A fitted model's guesses for possibly hypothetical materials

Task: estimate the ML-DFT-r2SCAN result for DyRh3C (space group P21/m).
Answer: lowest volume plasmon energy E_p 12.3 eV

Q: What does ML-r²SCAN+rVV10 shifted to the HSE06 gap give for PrOI (space group P4/nmm) (remark: 4f levels left out)?
A: The predicted onset–gap separation (E_onset − E_gap) is 0.442 eV.

Task: estimate the ML-r²SCAN+U result for NaNi2P3O10 (space group P21/m).
Answer: ΔE to next VB (same spin) 0.003 eV

Task: estimate the ML-DFT-r2SCAN result for HfNiGa (space group P-62m).
Answer: bulk modulus 166 GPa

Task: estimate the ML-DFT-r2SCAN result for Hf6Mg4FeCoN12 (space group R3m).
Answer: crystal binding energy relative to isolated atoms 6.10 eV/atom

Task: estimate the ML-r²SCAN+U result for Ca2NiF6 (space group P42/mnm).
Answer: elastic tensor component C13 65 GPa

Q: What does ML-DFT-r2SCAN give for Y3Sm3SiCuAu (space group P-6)?
A: The average interband dielectric loss factor ε″ over the 800–2500 nm band is 36.3.

Task: estimate the ML-DFT-r2SCAN result for ErAgRu (space group Imma).
Answer: tensile modulus 115 GPa